Machine-learning estimates, not calculations

TiTc(111) (Pm-3m) on a Na2S(111) (Fm-3m) substrate / ML-estimated r2SCAN+rVV10 (remark: this method failed a lab check: work of separation) / work of separation: 1.34 J/m²
LaSe(100) (Fm-3m) on a Nb2C(201) (Pnma) substrate / ML-estimated r2SCAN+rVV10 / work of separation: 1.89 J/m²
Ta(110) (Im-3m) on a BaAg2(121) (Imma) substrate / ML-estimated r2SCAN+rVV10 / work of separation: 2.02 J/m²
P41212 SiO2(100) on Pna21 CdP2(010) / ML-estimated r2SCAN+rVV10 / work of separation: 1.08 J/m²
WB(112) (I4_1/amd) on a NaI(100) (Fm-3m) substrate / ML-estimated r2SCAN+rVV10 (remark: this method failed a lab check: work of separation) / work of separation: 0.72 J/m²
La(001) on a TiSi(001) (FeB type) substrate / ML-estimated r2SCAN+rVV10 (remark: this method has passed no lab check, and failed one on pairs that react) / work of separation: 2.32 J/m²
TiSi2(010) (Cmcm) on a BaI2(100) (Pnma) substrate / ML-estimated r2SCAN+rVV10 (remark: this method failed a lab check: work of separation) / work of separation: 0.63 J/m²
SrMg2N2(0001) (P-3m1) on a RuAs2(001) (Pnnm) substrate / ML-estimated r2SCAN+rVV10 / work of separation: 1.5 J/m²
I4/mmm Ca4As2O(101) on R-3m KNdTe2(10-11) / ML-estimated r2SCAN+rVV10 / work of separation: 0.96 J/m²
Pm-3m LaPb3(100) on P63/mmc Zr3Al3C5(0001) / ML-estimated r2SCAN+rVV10 / work of separation: 1.76 J/m²
NbAs(001) (I4_1md) on a TiSi2(010) (Fddd) substrate / ML-estimated r2SCAN+rVV10 / work of separation: 3.72 J/m²
HfW2(110) (Fd-3m) on an ErNiSb(110) (F-43m) substrate / ML-estimated r2SCAN+rVV10 (remark: this method failed a lab check: work of separation) / work of separation: 3.34 J/m²
P6/mmm BaAg5(11-21) on P63mc ZnO(10-10) / ML-estimated r2SCAN+rVV10 (remark: this method failed a lab check: work of separation) / work of separation: 1.4 J/m²
Sr(0001) (P6_3/mmc) on a Sr2Sn(100) (Pnma) substrate / ML-estimated r2SCAN+rVV10 (remark: this method failed a lab check: work of separation) / work of separation: 0.65 J/m²
Nb5N6(0001) (P6_3/mcm) on an ErMg(100) (Pm-3m) substrate / ML-estimated r2SCAN+rVV10 / work of separation: 3.19 J/m²
NaTmS2(10-14) (R-3m) on a Bi2SiO5(100) (Cmc2_1) substrate / ML-estimated r2SCAN+rVV10 / work of separation: 1.1 J/m²
Cmcm ScGe(001) on P-421m BaTe3(100) / ML-estimated r2SCAN+rVV10 (remark: this method failed a lab check: work of separation) / work of separation: 1.56 J/m²
Co2MnAl(100) (Fm-3m) on a Ca2SnO4(010) (Pbam) substrate / ML-estimated r2SCAN+rVV10 (remark: this method failed a lab check: work of separation) / work of separation: 2.79 J/m²
Mo3Si(111) (Pm-3n) on a Th(111) (Fm-3m) substrate / ML-estimated r2SCAN+rVV10 / work of separation: 3.78 J/m²
PtGe2(010) (Pnnm) on a Ni2Ge(101) (Pnma) substrate / ML-estimated r2SCAN+rVV10 / work of separation: 2.47 J/m²
Pnma Ca3AsN(100) on F-43m BeTe(110) / ML-estimated r2SCAN+rVV10 / work of separation: 0.35 J/m²
MoO3(100) (Pnma) on a CsCl(110) (Pm-3m) substrate / ML-estimated r2SCAN+rVV10 / work of separation: 0.23 J/m²
R3m NiS(11-20) on Fd-3m Si(100) / ML-estimated r2SCAN+rVV10 (remark: this method failed a lab check: work of separation) / work of separation: 1.69 J/m²
NbP(101) (I4_1md) on a Cs(110) (Im-3m) substrate / ML-estimated r2SCAN+rVV10 / work of separation: 1.34 J/m²
P6/mmm YCo5(10-10) on Pm-3m TmMg(100) / ML-estimated r2SCAN+rVV10 / work of separation: 3.77 J/m²
Ir2P(100) (Fm-3m) on a W(111) (Im-3m) substrate / ML-estimated r2SCAN+rVV10 / work of separation: 5.94 J/m²
Mg(0001) on a CaZrO3(001) (orthorhombic perovskite type) substrate / ML-estimated r2SCAN+rVV10 (remark: this method failed a lab check: a work of adhesion's change between two substrates) / work of separation: 0.95 J/m²
Cu15Si4(110) (I-43d) on a ScAuSn(110) (F-43m) substrate / ML-estimated r2SCAN+rVV10 (remark: this method failed a lab check: work of separation) / work of separation: 2.87 J/m²
Ca3SiO(100) (Pnma) on a Cu3VS4(110) (P-43m) substrate / ML-estimated r2SCAN+rVV10 / work of separation: 1.65 J/m²
Mo(110) on a ZrC(001) (rock salt type) substrate / ML-estimated r2SCAN+rVV10 (remark: this method has passed no lab check, and failed one on pairs that react) / work of separation: 3.53 J/m²
BaSe3(100) (P-42_1m) on a WS2(0001) (P6_3/mmc) substrate / ML-estimated r2SCAN+rVV10 / work of separation: 0.24 J/m²
FePt(001) (P4/mmm) on a BaAg2(011) (Imma) substrate / ML-estimated r2SCAN+rVV10 / work of separation: 2.12 J/m²